Surrogate-model predictions

* film of In(101) on VTc(111): surrogate r2SCAN+rVV10 ideal work of separation (W_sep) 3.2 J m-2
* film of As(0001) on RbLuS2(0001): surrogate r2SCAN+rVV10 (remark: this method failed a lab check: work of separation) ideal work of separation (W_sep) 0.29 J m-2
* film of ZnGa2Se4(100) on Cu3TaS4(100): surrogate r2SCAN+rVV10 ideal work of separation (W_sep) 0.46 J m-2
* film of Ag(110) on TaSb2(001): surrogate r2SCAN+rVV10 ideal work of separation (W_sep) 1.97 J m-2
* Ni(111) on a Nb2O5(111) substrate: surrogate r2SCAN+rVV10 (remark: this method failed a lab check: a work of adhesion's change between two substrates) separation work 1.26 J m-2
* film of LiF(100) on Sb2TeSe2(0001): surrogate r2SCAN+rVV10 ideal work of separation (W_sep) 0.24 J m-2
* film of YbIn(111) on BeO(10-10): surrogate r2SCAN+rVV10 (remark: this method failed a lab check: work of separation) ideal work of separation (W_sep) 1.25 J m-2
* film of RbHoO2(10-14) on SrCl2(110): surrogate r2SCAN+rVV10 ideal work of separation (W_sep) 0.57 J m-2
* Ca(001) on an Al-terminated Ti2AlC(0001) substrate: surrogate r2SCAN+rVV10 (remark: this method has passed no lab check, and failed one on pairs that react) separation work 1.51 J m-2
* film of Zn(0001) on V6Si5(110): surrogate r2SCAN+rVV10 ideal work of separation (W_sep) 2.5 J m-2
* film of β-MoTe2(001) on ZrNi3(10-10): surrogate r2SCAN+rVV10 ideal work of separation (W_sep) 1.59 J m-2
* film of Os(10-10) on Cr3C2(001): surrogate r2SCAN+rVV10 ideal work of separation (W_sep) 6.02 J m-2